Surrogate-model predictions for real and hypothetical materials (not calculations):

| formula | symmetry | functional | remark | result |
|---|---|---|---|---|
| Ti2MnAg4Pd2Au7 | P-1 | ML-r2SCAN | - | Drude plasma energy ħΩ_p 3.3 eV |
| Pt4Al3(510) surface | C2/m | ML-r2SCAN | - | E_surf 1.5 J m⁻² |
| 1L-α-In2Se3 (octahedral In down) in contact with Ti(0001) | - | ML-r²SCAN+rVV10 with HSE06 band edges | this method failed a lab check | electron Schottky barrier 0.5 eV |
| aluminum tantalum silicon oxide glass (Ta/(Al+Ta+Si) = 0.34, Si/(Al+Ta+Si) = 0.1) | - | ML-r2SCAN | a learned potential made the glass | low-frequency dielectric constant 10 |
| titanium germanium tantalum oxide glass (Ge/(Ti+Ge+Ta) = 0.36, Ta/(Ti+Ge+Ta) = 0.12) | - | ML-r²SCAN with HSE06's shift | a learned potential made the glass; this method failed a lab check | estimated Tauc gap energy ET 4.3 eV |
| amorphous B51Si27Al22 oxynitride with 12% N | - | ML-r²SCAN+rVV10 | a learned potential made the glass | density 2.2 g cm⁻³ |
| amorphous Hf75Al18Zr7 oxide | - | ML-r2SCAN | a learned potential made the glass | low-frequency dielectric constant 18 |
| Hf2Ni/ZnO(000-1) | - | ML-r²SCAN with HSE06 band edges | this method failed a lab check | electron Schottky barrier -0.2 eV |